amorphous Nb2O5 on In2AsP was studied in ML-r2SCAN with hybrid band edges (remark: a learned potential made the glass; this method failed a lab check), where its conduction band step from the semiconductor to the insulator equals 1.58 eV. a-Si0.7Ga0.3O1.85 on a GaN substrate was studied in ML-r2SCAN with hybrid band edges (remark: a learned potential made the glass; this method failed a lab check), where its conduction band step from the semiconductor to the insulator equals 2.69 eV. Within ML-r2SCAN with hybrid band edges, a-Ge0.8Sc0.2O1.9 on a 1L WS2 substrate (remark: a learned potential made the glass; this method failed a lab check) is found to have a conduction band step from the semiconductor to the insulator of 0.49 eV. Within ML-r2SCAN with hybrid band edges, a-Hf0.8Er0.2O1.63N0.18 on a 4H-SiC substrate (remark: a learned potential made the glass; this method failed a lab check; 4f levels left out) is found to have a conduction band step from the semiconductor to the insulator of 0.53 eV. Within ML-r2SCAN with hybrid band edges, a-Sc0.9Ba0.1O1.45 on a GaN substrate (remark: a learned potential made the glass; this method failed a lab check) is found to have a conduction band step from the semiconductor to the insulator of 1.83 eV. Within ML-r2SCAN with hybrid band edges, a-Hf0.9Be0.1O1.9 on a GaN substrate (remark: a learned potential made the glass; this method failed a lab check) is found to have a conduction band step from the semiconductor to the insulator of 1.93 eV. amorphous Al0.5Si0.5O0.7N0.7 on monolayer MoS2 was studied in ML-r2SCAN with hybrid band edges (remark: a learned potential made the glass; this method failed a lab check), where its conduction band step from the semiconductor to the insulator equals 2.08 eV. Within ML-r2SCAN with hybrid band edges, a-Sc0.6Sr0.4O0.79N0.34 on an InP substrate (remark: a learned potential made the glass; this method failed a lab check) is found to have a conduction band step from the semiconductor to the insulator of 1.85 eV. Within ML-r2SCAN with hybrid band edges, a-Hf0.6Tb0.4O1.8 on a 4H-SiC substrate (remark: a learned potential made the glass; this method failed a lab check; 4f levels left out) is found to have a conduction band step from the semiconductor to the insulator of 0.54 eV. amorphous Ca0.6Hf0.4O1.4 on InGaP2 was studied in ML-r2SCAN with hybrid band edges (remark: a learned potential made the glass; this method failed a lab check), where its conduction band step from the semiconductor to the insulator equals 1.83 eV. a-MgO0.61N0.26 on a GaN substrate was studied in ML-r2SCAN with hybrid band edges (remark: a learned potential made the glass; this method failed a lab check), where its conduction band step from the semiconductor to the insulator equals -0.05 eV. a-Ge0.9B0.1O1.95 on a 4H-SiC substrate was studied in ML-r2SCAN with hybrid band edges (remark: a learned potential made the glass; this method failed a lab check), where its conduction band step from the semiconductor to the insulator equals 0.29 eV.